Surrogate-model predictions (not calculations).

When a PdCoO2/SiGe(110) Schottky contact is calculated with ML-r2SCAN with HSE06 band edges (remark: this method failed a lab check), the electron barrier is 0.39 eV. When F vacancy in LaTmF6 (R-3) is calculated with ML-DFT-HSE06 (remark: further charges may be stable; 4f levels left out), the transition level above valence band (0/-1) is 8.38 eV. We ran ML-DFT-r2SCAN on B15Ti10W75 metallic glass (remark: a learned potential made the glass; the modulus is about 15% above a fully relaxed glass's) and found that its Young's modulus is 234 GPa. When B12ScY (No. 123) is calculated with ML-DFT-r2SCAN, the formation energy is -0.35 eV per atom. We ran an ML model of the study of a defect (r2SCAN+rVV10, against HSE06's band edges, with one trapped carrier's self-interaction removed) on a H_i center in Bi2OTe2 (No. 7) (remark: further charges may be stable) and found that its defect's formation energy in mid-gap, under the growth that favours it is 0.78 eV. We ran ML-DFT-HSE06 on Al on Mg's site in Mg2CdSe3 (Cc) (remark: further charges may be stable) and found that its transition level above valence band (+1/0) is 2.88 eV. We ran ML-DFT-r2SCAN on Zr at infinite dilution in fcc silver and found that its heat of solution from its element is 0.39 eV. We ran ML-r2SCAN+U and HSE06 on Li3Mn4O8 (No. 29) and found that its static dielectric constant is 13.5. When a Sb_W center in double perovskite calcium magnesium tungstate (growth conditions most conducive to defect formation) is calculated with ML-r2SCAN with HSE06 band edges (remark: further charges may be stable), the formation energy with Fermi level in mid gap is 0.06 eV. We ran ML-HSE06 + SOC on the AlxGa1−xAs (x = 0.375)/InxAl1−xP (x = 0.1875) interface grown on GaAs(001) (remark: this method failed a lab check) and found that its hole barrier from the first layer into the second is 0.65 eV. We ran ML-DFT-r2SCAN on Mg in Co at 850 K and found that its free energy of segregation to grain boundaries is -0.51 eV. When Au6RhSc2 (No. 12) is calculated with ML-DFT-r2SCAN, the phonon-limited resistivity at 300 K is 15.8 μΩ cm. We ran ML-r2SCAN+rVV10 on a-ZrYAlOxNy (Zr:Y:Al = 77:17:6, O:N = 68:32) (remark: a learned potential made the glass) and found that its density is 5.37 g/cm³. We ran ML-DFT-HSE06 on Na15AuCu8O32 (C2/m) and found that its estimated band gap is 1.94 eV. When the (101) surface of BaCaBi4O2 (Cmcm) is calculated with ML-DFT-r2SCAN, the surface energy is 0.30 J/m². When a neutral Vac_Ba center in Ba4BiOSb (No. 107) (in the barium-rich limit) is calculated with ML-DFT-r2SCAN, the formation energy is 3.16 eV. When the tetragonal Sr4P2O(101)/cubic barium oxide (100) interface, lattice match 2 is calculated with ML-r2SCAN+rVV10 with HSE06 band edges, the valence offset (film less substrate) is 1.77 eV. We ran ML-DFT-r2SCAN on the (101) surface of Sn5W3 (No. 123) and found that its surface energy is 0.82 J/m². We ran ML-r2SCAN+rVV10 with HSE06 band edges on the tetragonal SrAu2O4(112)/hexagonal aluminum nitride (11-20) interface and found that its valence offset (film less substrate) is -0.02 eV. When the (100) surface of Sr6Lu2Ag3Sb3 (C2) is calculated with ML-RPBE, the adsorption energy of S by RPBE is -2.94 eV. When the (001) surface of AlBa3Bi3 (No. 64) (from the bulk band edges) is calculated with ML-DFT-HSE06, the ionization energy is 3.29 eV. When TaNiRu (C2/m) is calculated with ML-optB86b-vdW, the estimated band gap is 0.00 eV. We ran an ML model of the study of adsorption in HSE06 (starting from r2SCAN's structures) on the (100) surface of Mn9Al8Ge6Sb4O42 (C2/m) and found that its adsorption energy of OH by HSE06 is 0.15 eV. When a rhombohedral nickel(II) sulfide (11-20)/tetragonal tin(100) junction, lattice match 3 is calculated with ML-r2SCAN+rVV10 (remark: this method failed a lab check), the work of separation is 1.15 J/m².